# Machine-learning estimates for known or invented materials (not calculations)

Crystal & Space group & System & Method & Remark & Result \\
\hline
triclinic CaGeF$_{6}$ & P1 & Mg$_\text{Ge}$ center, in the growth that favours it most & ML-r²SCAN with HSE06 band edges & further charges may be stable & defect formation energy of the +1 charge state for E$_{F}$ at the valence band edge 2.25 eV \\
monoclinic TiGe$_{2}$O$_{6}$ & C2/c & - & ML-r2SCAN meta-GGA & - & T$_{D}$ derived from the average phonon frequency 805 K \\
trigonal RaAlIO$_{6}$ & P312 & - & ML-r²SCAN shifted to the HSE06 gap & - & n(589 nm) 1.79 \\
monoclinic Ca$_{2}$ThSi$_{2}$ & C2/m & - & ML-r2SCAN meta-GGA & - & absorptive part of the interband relative permittivity at 1.25 eV 16.4 \\